Crystal, Theory, Remark, Electron barrier from the first layer into the second [eV]
junction between In₀.₃₇₅Al₀.₀₆₂₅Ga₀.₅₆₂₅As₀.₂₅P₀.₇₅ and In₀.₆₂₅Ga₀.₃₇₅As₀.₀₆₂₅P₀.₉₃₇₅ (substrate: Al₀.₅Ga₀.₅As(001)), ML-HSE06 + SOC, this method failed a lab check, -0.16
junction between InₓAl₁₋ₓSb (x = 0.8125) and HgS (substrate: InAs(001)), ML-HSE06 + SOC, this method failed a lab check, -1.24
junction between In₀.₉₃₇₅Al₀.₀₆₂₅As₀.₆₈₇₅P₀.₃₁₂₅ and In₀.₂₅Al₀.₇₅As₀.₇₅Sb₀.₂₅ (substrate: In₀.₂₅Al₀.₇₅As(001)), ML-HSE06 + SOC, this method failed a lab check, 0.80
junction between AlₓIn₁₋ₓN (x = 0.125) and AlₓGa₁₋ₓN (x = 0.875) (substrate: ZnO(0001)), ML-HSE06 + SOC, this method failed a lab check, 1.72